Q: What does ML-r2SCAN+rVV10 give for P4/mmm FeNi(100) on P-3m1 HgAl2C2(10-11) (remark: this method failed a lab check)?
A: The work of separation is 2.83 J/m2.

Q: What does ML-r2SCAN+rVV10 give for the CaO2(001) [I4/mmm]/Ba3V2O8(01-12) [R-3m] interface, fit 2 (remark: this method failed a lab check)?
A: The work of separation is 0.59 J/m2.